Approximate values: calculated results with some random noise added.

For interstitial platinum (Ptᵢ) diffusion in rutile tin dioxide (q=+2), the migration barrier (along [0 0 1]) expected from approximate r2SCAN is 1.32 eV.
The approximate r2SCAN data give the free energy of segregation to grain boundaries for the Mn impurity in W at T = 400 K as -0.72 eV.
In the approximate r2SCAN description of the Hg impurity in Co at T = 400 K, the free energy of segregation to grain boundaries is about -0.91 eV.
For reference, the approximate HSE06 transition level below conduction band (0/-1) for a silicon-on-zirconium substitution (Si(Zr)) in m-zirconia is about 0.3 eV.
Entry for F on O's site next to Y on Zr's site in ZrSiO4 (I41/amd) (remark: the host may rearrange around F_O–Y_Zr(-2); the host may rearrange around F_O(-1)): approximate r2SCAN binding energy (positive if they attract) (F_O(-1) + Y_Zr(-1) → F_O–Y_Zr(-2)) = -0.20 eV.
The predicted electron barrier from the lower sheet into the upper for 1L-MoSTe/1L-MoTe₂, using approximate r2SCAN+rVV10 with HSE06 band edges, is about 0.64 eV.
The table lists the approximate r2SCAN activation energy of diffusion for migration of the Cu(Ag)–V(Ag) pair in silver as 2.05 eV.
